We used a machine-learned model to estimate what the named method would give for every value below; these are not calculations or measurements. Some random noise has been added.

Estimated HSE06 | the Au–vacancy complex (Au_Si–V_Ge) in zinc-blende Si0.5Ge0.5 (F-43m, no. 216, an ordered alloy) | binding energy Eb (neutral pair from neutral constituents, energy released on pairing) | about 1.5 eV
For a system consisting of an extra vanadium atom between lattice sites at an interface site in the Bi/Ge(001) stack (remark: an idealized interface), the estimated r2SCAN best-site segregation energy is about -1.1 eV.
Based on estimated r2SCAN, the impurity-modified work of separation for the In(101)/corundum-structured Al₂O₃(0001) boundary decorated with 6.4e14 atoms/cm² of S (remark: not checked against measurements) is estimated at 0.85 J/m^2.
If estimated HSE06 is used for a carbon–boron defect pair (C_Si–Bᵢ) in quartz (SiO₂) (P3₂21, no. 154), the resulting binding energy for neutral pair from neutral constituents (positive means attraction) is 4.8 eV.
When the ZrGe/SiGe(001) heterointerface hosting a single Li interstitial (remark: an idealized interface) is treated with estimated r2SCAN, the interface segregation energy (lowest-energy interface site minus semiconductor bulk site) is -1.1 eV.
For a system consisting of the vacancy-centred PSb2V cluster in α-germanium, the estimated HSE06 total binding energy (neutral cluster relative to all its separate neutral parts, positive if bound) is 4.4 eV.
Based on estimated HSE06, the defect binding energy (pair and separate parts all uncharged, positive means bound) for the 1NN complex of the Mo vacancy with an added O atom on top of the layer in single-layer MoTe₂ is estimated at 1.32 eV.
With estimated HSE06, the binding energy (positive if they attract) (between neutral defects) for the Se-H pair (Se_O–H_O) in cubic yttrium oxide is 0.6 eV.
In the estimated HSE06 description of interstitial Al next to interstitial B in Cu2O (Pn-3m), the pairing energy for neutral defects (energy cost of separating the pair) is 1.3 eV.
Modelling a Si–H defect pair (Si_O–H_i) in bixbyite indium(III) oxide (Ia-3, cubic) with estimated HSE06, one finds that the binding energy of the complex (energy released on pairing) for neutral defects is 0.80 eV.
The estimated HSE06 number for the pair binding energy (> 0 is attractive) for neutral pair from neutral constituents of a defect pair of carbon substituting for sulfur and a tungsten vacancy (CS–VW) in 2H-tungsten disulfide (P63/mmc) is about 0.6 eV.
